Predictions of a model fitted to DFT for real and hypothetical materials

ML-r2SCAN with HSE06 band edges run on GaVO₄ (gallium vanadium oxide) in Cmcm, Si-on-Ga substitution (remark: further charges may be stable) finished: (+/0) charge transition level above the VBM = 3.84 eV
ML-r2SCAN+rVV10 run on Nb5V3S20 in Cm finished: unscreened plasma frequency = 0.84 eV
ML-HSE06+SOC run on GaAs₁₋ₓPₓ (x = 0.1875)/GaAs₁₋ₓSbₓ (x = 0.5625) heterojunction on a (001) GaP substrate (remark: this method failed a lab check) finished: conduction-band offset (GaAs₀.₄₃₇₅Sb₀.₅₆₂₅ minus GaAs₀.₈₁₂₅P₀.₁₈₇₅) = -0.25 eV
ML-r2SCAN+rVV10 run on Bi₂TeSe₂ in I4₁md, at 300 kelvin finished: isotopically pure κph = 1.27 W/m-K
ML-DFT (r2SCAN) run on amorphous As40Ge17Sb13Te30 (remark: a learned potential made the glass) finished: static dielectric constant = 25.4
ML-DFT (r2SCAN) run on ordered Ba₂Hf₀.₅Ti₀.₅SnO₆ in Fm-3m finished: B0 = 171 GPa
ML-DFT (r2SCAN) run on intermetallic FePd₁₂Sn₃ in P4/mmm finished: unscreened plasma frequency = 2.60 eV
ML-r2SCAN on a learned potential's paths run on ScF₃ (scandium fluoride) in P6₃/mmc, F interstitial migration, path: the easiest finished: migration energy ΔEm = 0.41 eV